Values estimated by a neural network for real and hypothetical materials.

compound	method	remark	static relative permittivity εr
Ba0.57Al0.43O1.21 glass	ML-r2SCAN	a learned potential made the glass	13.4
Sn0.62Ge0.24W0.14O2.14 glass	ML-r2SCAN	a learned potential made the glass	12.5
amorphous Te59Ga36H5 at 2.323 g/cm³	ML-r2SCAN	a learned potential made the glass	16.8
amorphous Ti47Ta29Al24 oxide	ML-r2SCAN	a learned potential made the glass	19.4
Ga0.21In0.03Ge0.25Se0.51 glass	ML-r2SCAN	a learned potential made the glass	17.2
amorphous Al43Te23Se34	ML-r2SCAN	a learned potential made the glass	10.6
Zr0.5Bi0.23Ti0.2Hf0.07O1.89 glass	ML-r2SCAN	a learned potential made the glass	25.2
amorphous Si73Li27 oxide	ML-r2SCAN	a learned potential made the glass	5.04
Ti0.61Ta0.22Nb0.17O2.2 glass	ML-r2SCAN	a learned potential made the glass	26.9
B0.48Al0.3Ge0.13P0.09O1.66 glass	ML-r2SCAN	a learned potential made the glass	4.86
Si0.48Na0.36La0.09Ca0.07O1.34 glass	ML-r2SCAN	a learned potential made the glass	7.8
amorphous Hf40Si31Al29 oxynitride with 56% N	ML-r2SCAN	a learned potential made the glass	14.5
Zn0.69La0.17Ti0.14O1.23 glass	ML-r2SCAN	a learned potential made the glass	17.5
Ti0.82N0.18 glass (mass density 2.397 g cm⁻³)	ML-r2SCAN	a learned potential made the glass	16.6
Hf0.85Sr0.09Zr0.06O1.91 glass	ML-r2SCAN	a learned potential made the glass	18.6
K0.61Si0.39O1.08 glass	ML-r2SCAN	a learned potential made the glass	7.04
hafnium zirconium oxynitride glass (Zr/(Hf+Zr) = 0.2, N/(N+O) = 0.24)	ML-r2SCAN	a learned potential made the glass	23.4
a-Ge21.3Ba18.1O60.6	ML-r2SCAN	a learned potential made the glass	11.5
Ta0.57Bi0.2Sc0.13Ti0.1O2.12 glass	ML-r2SCAN	a learned potential made the glass	22.0
Nb0.6Mg0.26Ta0.1Ba0.04O2.05 glass	ML-r2SCAN	a learned potential made the glass	19.2
In0.43Si0.11Se0.46 glass	ML-r2SCAN	a learned potential made the glass	21.5
In0.52Ge0.23O0.25 glass	ML-r2SCAN	a learned potential made the glass	24.3
Sn0.61Ge0.21Mg0.18O1.82 glass	ML-r2SCAN	a learned potential made the glass	12.9
tantalum magnesium oxynitride glass (Mg/(Ta+Mg) = 0.3, N/(N+O) = 0.58)	ML-r2SCAN	a learned potential made the glass	22.4